Estimates for ideal, clean interfaces

{"compound": "Cs2HgO2(001) on a LuVO4(110) substrate", "method": "ML-predicted r2SCAN+rVV10", "work of separation [J/m²]": 0.38}
{"compound": "Hf2Ge(101) on a Nb3Ge(100) substrate", "method": "ML-predicted r2SCAN+rVV10", "work of separation [J/m²]": 4.11}
{"compound": "Ga(001) on a Sb2Te3(0001) substrate", "method": "ML-predicted r2SCAN+rVV10", "remark": "this method failed a lab check: work of separation", "work of separation [J/m²]": 0.6}
{"compound": "CrB4(001) on a Ni3N(0001) substrate", "method": "ML-predicted r2SCAN+rVV10", "work of separation [J/m²]": 5.2}
{"compound": "Al(111) on a HfB12(100) substrate", "method": "ML-predicted r2SCAN+rVV10", "work of separation [J/m²]": 2.69}
{"compound": "CuGaTe2(110) on an Ag2O(110) substrate", "method": "ML-predicted r2SCAN+rVV10", "work of separation [J/m²]": 0.88}
{"compound": "Sb2Se3(100) on an AgCoO2(10-10) substrate", "method": "ML-predicted r2SCAN+rVV10", "work of separation [J/m²]": 0.49}
{"compound": "LiGa(110) on a LaYO3(100) substrate", "method": "ML-predicted r2SCAN+rVV10", "remark": "this method failed a lab check: work of separation", "work of separation [J/m²]": 1.24}
{"compound": "Ir(001) on top of Ga-terminated 211 MAX-structured Ti2GaC(0001)", "method": "ML-predicted r2SCAN+rVV10", "remark": "this method has passed no lab check, and failed one on pairs that react", "work of separation [J/m²]": 5.09}
{"compound": "YPo(100) on a Pd13Te3(100) substrate", "method": "ML-predicted r2SCAN+rVV10", "work of separation [J/m²]": 2.52}
{"compound": "PdGa(110) on an Al2TiO5(010) substrate", "method": "ML-predicted r2SCAN+rVV10", "remark": "this method failed a lab check: work of separation", "work of separation [J/m²]": 0.87}
{"compound": "Im-3m K(100) on Pnma SrRuO3(010)", "method": "ML-predicted r2SCAN+rVV10", "work of separation [J/m²]": 2.13}
{"compound": "V2AlC(0001) on a BaAl2O4(0001) substrate", "method": "ML-predicted r2SCAN+rVV10", "remark": "this method failed a lab check: work of separation", "work of separation [J/m²]": 2.73}
{"compound": "MgAu(110) on a Nb3Sn(110) substrate", "method": "ML-predicted r2SCAN+rVV10", "work of separation [J/m²]": 2.9}
{"compound": "Mo3Te4(01-12) on a SrGa4(103) substrate", "method": "ML-predicted r2SCAN+rVV10", "work of separation [J/m²]": 0.75}
{"compound": "TiAl(101) on top of N-terminated ε-Fe2N-structured Ta2N(−12−11)", "method": "ML-predicted r2SCAN+rVV10", "remark": "this method has passed no lab check, and failed one on pairs that react", "work of separation [J/m²]": 3.89}
{"compound": "HfRu(110) on a PtS(110) substrate", "method": "ML-predicted r2SCAN+rVV10", "remark": "this method failed a lab check: work of separation", "work of separation [J/m²]": 3.1}
{"compound": "I4/mmm In(101) on Pm-3n Mo3Ge(111)", "method": "ML-predicted r2SCAN+rVV10", "work of separation [J/m²]": 2.92}
{"compound": "Pm-3m AuZn(110) on P63/mmc Re(10-10)", "method": "ML-predicted r2SCAN+rVV10", "work of separation [J/m²]": 3.37}
{"compound": "LiCoO2(10-14) on a cubic LaAlO3(110) substrate", "method": "ML-predicted r2SCAN+rVV10", "work of separation [J/m²]": 1.09}
{"compound": "Pnma ZrPtGe(100) on Pbam Bi2Al4O9(010)", "method": "ML-predicted r2SCAN+rVV10", "remark": "this method failed a lab check: work of separation", "work of separation [J/m²]": 2.61}
{"compound": "ScS(100) on a SnO(001) substrate", "method": "ML-predicted r2SCAN+rVV10", "remark": "this method failed a lab check: work of separation", "work of separation [J/m²]": 0.93}
{"compound": "CuGaSe2(103) on an OsP2(010) substrate", "method": "ML-predicted r2SCAN+rVV10", "work of separation [J/m²]": 1.32}
{"compound": "Zn(0001) on a Sn(101) substrate", "method": "ML-predicted r2SCAN+rVV10", "work of separation [J/m²]": 0.94}
{"compound": "ScGe(010) on a Bi2Se3O10(100) substrate", "method": "ML-predicted r2SCAN+rVV10", "remark": "this method failed a lab check: work of separation", "work of separation [J/m²]": 2.3}
{"compound": "Fm-3m TiN(100) on Pm-3m ScAl3(110)", "method": "ML-predicted r2SCAN+rVV10", "work of separation [J/m²]": 1.93}
{"compound": "P63/mmc La(0001) on P42/nmc Nb4O5(201)", "method": "ML-predicted r2SCAN+rVV10", "work of separation [J/m²]": 2.02}
{"compound": "Gd2BiO2(101) on a BiOF(001) substrate", "method": "ML-predicted r2SCAN+rVV10", "remark": "this method failed a lab check: work of separation", "work of separation [J/m²]": 1.12}
{"compound": "SrMg(111) on a Pd3Sn(111) substrate", "method": "ML-predicted r2SCAN+rVV10", "work of separation [J/m²]": 2.5}
{"compound": "Au(110) on a TaTe4(110) substrate", "method": "ML-predicted r2SCAN+rVV10", "work of separation [J/m²]": 0.89}
{"compound": "Ni(001) on WO3(−101) (monoclinic tungsten trioxide structure)", "method": "ML-predicted r2SCAN+rVV10", "remark": "this method failed a lab check: a work of adhesion's change between two substrates", "work of separation [J/m²]": 1.2}
{"compound": "LaTe(100) on a ZnIn2Te4(100) substrate", "method": "ML-predicted r2SCAN+rVV10", "remark": "this method failed a lab check: work of separation", "work of separation [J/m²]": 0.87}